compound  space group  system  functional  remark  result
Na3Mg2P5O16  P2/c, no. 13  300 K  ML-r2SCAN  -  isotopically pure lattice thermal conductivity 1.53 W/(m K)
manganese tantalum oxide Mn4Ta2O9  Cc, no. 9  Mn–Ta antisite pair, charge: 0  ML-r2SCAN+U  -  energy to exchange two nearby atoms 1.39 eV
Rh(001)/Ru-ended caesium chloride-type RuSi(111)  -  -  ML-r2SCAN+rVV10  this method failed a lab check  work of separation 4.62 J/m²
Hg10H12N6O2  P21/c  -  ML-r2SCAN+rVV10  -  mean electron mass 0.43 m_e
crystalline Nb3ZrN4 gate electrode on a-ZrO2  -  -  ML-r2SCAN  a learned potential made the glass  unrelaxed work of separation 2.32 J/m²
1L HfS2 in contact with Mg(0001)  -  -  ML-r2SCAN+rVV10 with HSE06 band edges  this method failed a lab check  electron barrier 0.26 eV
Mg2FeIr5Mo2  P4/mbm  (201) surface  ML-RPBE  -  adsorption energy of H by RPBE -0.71 eV
PtAuZn intermetallic  R3, no. 146  -  ML-r2SCAN  -  plasma frequency 5.14 eV
GaAs1−xPx (x = 0.5)/AlAs1−xPx (x = 0.25), (001) orientation, at the in-plane lattice constant of InP  -  -  ML-HSE06+SOC  this method failed a lab check  electron barrier from the first layer into the second 0.00 eV
β-Al1.5In0.25Ga0.25O3/β-Al0.25In0.25Ga1.5O3, (010) orientation, at the in-plane lattice constant of β-Al0.5Ga1.5O3  -  -  an ML model of a dielectric-dependent hybrid+SOC  this method failed a lab check  electron barrier from the first layer into the second -1.00 eV
GaSb/In0.875Ga0.125As0.8125P0.1875 on AlSb(110)  -  -  ML-HSE06+SOC  this method failed a lab check  hole barrier from the first layer into the second 0.55 eV
ZrSc7V3Au2N3  P-6  -  ML-r2SCAN  -  plasma frequency 1.75 eV